Estimated by a model fitted to DFT

Pm-3m NbRh3(100) on Pbam Ru5Si3(010) by ML-predicted r²SCAN+rVV10 → ideal work of separation (W_sep) 4.86 J m-2
cubic FeRh (110) on top of hexagonal Na3P (0001) by ML-predicted r²SCAN+rVV10 (remark: this method failed a lab check: work of separation) → ideal work of separation (W_sep) 1.26 J m-2
rhombohedral Bi (0001) on top of trigonal SrMg2As2 (0001) by ML-predicted r²SCAN+rVV10 (remark: this method failed a lab check: work of separation) → ideal work of separation (W_sep) 0.55 J m-2
P4/mmm CoPt(101) on P6/mmm ZrB2(0001) by ML-predicted r²SCAN+rVV10 → ideal work of separation (W_sep) 4.94 J m-2
tetragonal In (001) on top of cubic BP (100) by ML-predicted r²SCAN+rVV10 (remark: this method failed a lab check: work of separation) → ideal work of separation (W_sep) 1.99 J m-2
cubic ScNi2 (111) on top of hexagonal Tc (10-11) by ML-predicted r²SCAN+rVV10 → ideal work of separation (W_sep) 4.76 J m-2
Li2SiO3 (100)/Cr (110) interface by ML-predicted r²SCAN+rVV10 (remark: this method failed a lab check: a work of adhesion's change between two substrates) → separation work 0.73 J m-2
hexagonal LiNbO2 (0001) on top of rhombohedral CaCO3 (10-11) by ML-predicted r²SCAN+rVV10 → ideal work of separation (W_sep) 1.05 J m-2
cubic HoTe (100) on top of tetragonal SnO2 (110) by ML-predicted r²SCAN+rVV10 (remark: this method failed a lab check: work of separation) → ideal work of separation (W_sep) 1.86 J m-2
hexagonal Be (10-11) on top of cubic PrMg (100) by ML-predicted r²SCAN+rVV10 → ideal work of separation (W_sep) 2.32 J m-2
hexagonal Co (0001) on top of cubic Sc4C3 (110) by ML-predicted r²SCAN+rVV10 (remark: this method failed a lab check: work of separation) → ideal work of separation (W_sep) 2.99 J m-2
cubic Mg2Sn (110) on top of orthorhombic LaYO3 (001) by ML-predicted r²SCAN+rVV10 → ideal work of separation (W_sep) 1.42 J m-2
hexagonal Ru2B3 (10-12) on top of cubic K (110) by ML-predicted r²SCAN+rVV10 → ideal work of separation (W_sep) 1.45 J m-2
P63/mcm Zr5Si3(10-11) on Fm-3m SnTe(111) by ML-predicted r²SCAN+rVV10 (remark: this method failed a lab check: work of separation) → ideal work of separation (W_sep) 2.17 J m-2
P6/mmm ZrB2(10-11) on P63mc MgTe(10-10) by ML-predicted r²SCAN+rVV10 (remark: this method failed a lab check: work of separation) → ideal work of separation (W_sep) 1.18 J m-2
tetragonal TiAl (110) on top of cubic NaCl (100) by ML-predicted r²SCAN+rVV10 (remark: this method failed a lab check: work of separation) → ideal work of separation (W_sep) 0.75 J m-2
cubic Co2MnSi (110) on top of orthorhombic GdScO3 (001) by ML-predicted r²SCAN+rVV10 (remark: this method failed a lab check: work of separation) → ideal work of separation (W_sep) 1.85 J m-2
rhombohedral KNO3 (11-20) on top of tetragonal CuGaSe2 (101) by ML-predicted r²SCAN+rVV10 → ideal work of separation (W_sep) 0.39 J m-2
P-3m1 Co2AlSi2(0001) on Pm-3m TmIn3(111) by ML-predicted r²SCAN+rVV10 → ideal work of separation (W_sep) 2.18 J m-2
tetragonal Pt3Ge (112) on top of trigonal BaMg2Sb2 (10-11) by ML-predicted r²SCAN+rVV10 (remark: this method failed a lab check: work of separation) → ideal work of separation (W_sep) 1.88 J m-2
cubic Ca (110) on top of cubic ThTe (110) by ML-predicted r²SCAN+rVV10 → ideal work of separation (W_sep) 1.25 J m-2
tetragonal NbGa3 (001) on top of cubic Ni (111) by ML-predicted r²SCAN+rVV10 → ideal work of separation (W_sep) 3.86 J m-2
P-6m2 GaSe(0001) on R-3m NaLuS2(0001) by ML-predicted r²SCAN+rVV10 → ideal work of separation (W_sep) 0.25 J m-2
cubic FeSi (110) on top of cubic CuCl (110) by ML-predicted r²SCAN+rVV10 → ideal work of separation (W_sep) 1.34 J m-2